Approximate values from a learned model for possibly hypothetical materials:

- Ca4PtTe (space group P4/mmm): ML-DFT-r2SCAN reflectance at 650 nm 43.6 %
- SrTiIn4 (space group Pmma): ML-DFT-r2SCAN reflectance at 650 nm 59.3 %
- Nb3W5 (space group Imm2): ML-DFT-r2SCAN reflectance at 650 nm 60.1 %
- Sr6Ca24Mg2In (space group R-3m): ML-DFT-r2SCAN reflectance at 650 nm 74.4 %
- Ca5PdGa2 (space group I4/mcm): ML-DFT-r2SCAN reflectance at 650 nm 60.5 %
- YNb4P2 (space group P4_2/mnm): ML-DFT-r2SCAN reflectance at 650 nm 55.9 %
- BaRh2In9 (space group P6/mmm): ML-DFT-r2SCAN reflectance at 650 nm 66.3 %
- Sc6C2ON2 (space group C2/m): ML-DFT-r2SCAN reflectance at 650 nm 33.7 %
- Nb14MoPd (space group P4/mmm): ML-DFT-r2SCAN reflectance at 650 nm 67.1 %
- YAg3Al2 (space group P6_3/mmc): ML-DFT-r2SCAN reflectance at 650 nm 61.1 %
- Mo2Hf2Sn (space group R-3m): ML-DFT-r2SCAN reflectance at 650 nm 51.7 %
- V2InBa (space group R-3m): ML-DFT-r2SCAN reflectance at 650 nm 47.5 %